A fitted model's guesses for materials that may not exist (not first-principles results)

a-La0.46Si0.28Sc0.13Zr0.13O1.705 was studied in ML-r²SCAN with HSE06's shift (remark: a learned potential made the glass; this method failed a lab check), where its estimated Tauc gap equals 5.6 eV. a-Hf0.59W0.27Si0.14O2.27 was studied in ML-r²SCAN+rVV10 (remark: a learned potential made the glass), where its Young's modulus equals 82 GPa. Within ML-DFT-r2SCAN, Al2O3 with a largely disordered LaRu overlayer (remark: a learned potential made the glass) is found to have a unrelaxed work of separation of 3.2 J/m². a-Si0.19As0.22Te0.59 was studied in ML-r²SCAN with HSE06's shift (remark: a learned potential made the glass; this method failed a lab check), where its estimated Tauc gap equals 0.9 eV. Within ML-r²SCAN+rVV10, Pa-3 SrN2O6(100) grown on Pbca PdS2(001) (remark: this method failed a lab check) is found to have a work of separation of 0.2 J/m². Within ML-DFT-HSE06, Ag2Be2SnS5 (P21/c) is found to have an estimated band gap of 2.0 eV. Na2Cu2(P2O7)F2 (C2/c) was studied in ML-PBEsol+U, where its electronic permittivity equals 2.9. Within ML-DFT-r2SCAN, Sr5Ga10Si14O48 (P1) is found to have a shear modulus of 37 GPa. Within an ML model of a dielectric-dependent hybrid+SOC, PbHf0.25Ti0.75O3/PbTiO3 on SrSn0.5Ti0.5O3(001) (remark: this method failed a lab check) is found to have a hole barrier from the first layer into the second of -0.1 eV. Ti3Pt5 on Ge(110) was studied in ML-DFT-r2SCAN, where its interface energy equals 0.7 J/m². Within ML-r²SCAN+rVV10 with HSE06 band edges, Pnma SrHfO3(001) covered by Pm-3m CoAl(100) (remark: this method failed a lab check) is found to have an electron barrier of 1.9 eV. Within an ML model of a learned potential, a-Ga0.06Sb0.19S0.75 is found to have a density of 3.2 g/cm³.